Surrogate-model predictions

Tl(0001) on top of Hf2Ge(112)
functional: ML-estimated r²SCAN+rVV10
work per unit area to separate the interface into two free surfaces: 1.87 J/m²

I4/mmm NbGa3(112) on Pm-3m HoHg(100)
functional: ML-estimated r²SCAN+rVV10
work per unit area to separate the interface into two free surfaces: 2.88 J/m²